Estimates, from a fitted model

For each compound: ML-estimated band-gap energy [eV]; ML-estimated polycrystalline bulk modulus [GPa]; ML-estimated static dielectric constant
Rb6Li3EuDy3Cl20 is 3.7 22 7.1
In1.6Ga0.4S3 (No. 206) is 2.3 63 13.6
FeAg0.5Cu0.5Se2 is 0.19 49 15.9
SrAuF5 (No. 57) is 3.5 34 5.4
Te0.56Sn0.44O2 is 4.1 37 12.9
CsCaAlSnF8 is 5.9 43 11.0
InGeTe is 0.70 31 13.0
V6Br7O3F is 1.9 29 6.6
Ca2H4Se2N6O17 is 4.3 25 5.6
ZnS0.3Se0.7 is 2.8 69 8.9
K0.4Rb1.6PtI6 is 1.3 14 7.8
V4La2O13 is 3.1 75 12.8
KAg3S2 is 1.3 41 12.7
NaAgIn2GeSe6 is 1.9 30 10.4
K2CaTa2O7 is 4.0 110 36.7
Sr4Ga5CuSe12 is 2.0 43 11.4
Pr2Zr0.8Sn1.2S7 is 1.4 71 24.1
ZnO0.4Se0.6 is 2.3 90 10.0
CsCaPO4 is 7.4 54 8.8
NaInS0.39Se1.61 is 2.6 40 15.9
Bi1.25Tb0.75Te3 is 0.20 37 62
Pr3WO6Br3 is 3.3 90 17.9
Ir0.603Ti0.067S2 is 1.5 100 12.7
BiCuOS0.44Se0.56 is 0.9 90 102